Approximate values: calculated results with some random noise added.

If approximate HSE06 is used for the fluorine–vacancy pair moving on the oxygen sublattice in germanium dioxide (GeO2) (P3_121, trigonal, α-quartz, charge state +3) (remark: The guest and the vacancy have formal charges of one sign, so they may repel, and be kept together only by the definition; In r2SCAN a form with the empty site further from the guest, or the host further rearranged, lies up to 0.2 eV below the lowest compact form), the resulting barrier to migration in the [0 0 1] direction is about 2.29 eV.
With the approximate r2SCAN functional, the three-dimensional migration energy for Pd(i) diffusion in boron arsenide (BAs) (F-43m, cubic, zinc-blende, charge state 0) works out to about 1.11 eV.
The table lists the approximate HSE06 three-dimensional migration energy for the magnesium–vacancy pair moving on the gallium sublattice in gallium phosphide (GaP) (F-43m, cubic, zinc-blende, charge state -4) (remark: The guest and the vacancy have formal charges of one sign, so they may repel, and be kept together only by the definition; In r2SCAN a form with the empty site further from the guest, or the host further rearranged, lies up to 0.3 eV below the lowest compact form; The r2SCAN search in 216 sites also met a path whose top is at only about 1.8 eV) as 2.32 eV.
Turning to Ar(i) diffusion in zirconia (ZrO2) (P2_1/c, monoclinic, monoclinic, charge state 0), the approximate r2SCAN (1 0 0) in-plane migration barrier amounts to 2.69 eV.
According to approximate HSE06, the barrier to migration in the [1 -1 0] direction for N migration by the vacancy mechanism in HfO2 (P21/c, monoclinic, on O's site, paired with a vacancy of O, charge +1) equals 1.55 eV.
Entry for In(i) diffusion in boron nitride (BN) (F-43m, cubic, zinc-blende, charge state +3) (remark: In r2SCAN a form with the displaced host atom further from the guest, or the host further rearranged, lies up to 0.3 eV below the lowest compact form): approximate HSE06 three-dimensional migration energy = 4.39 eV.
For Pt(i) diffusion in indium phosphide (InP) (F-43m, cubic, zinc-blende, charge state +1, unpaired electrons: 1), we find the approximate HSE06 three-dimensional migration energy to be 1.74 eV.
At the approximate r2SCAN level, the (0 0 1) in-plane migration barrier for Be(i) diffusion in tungsten diselenide (WSe2) (P6_3/mmc, hexagonal, bulk 2H, charge state +2) is 0.15 eV.
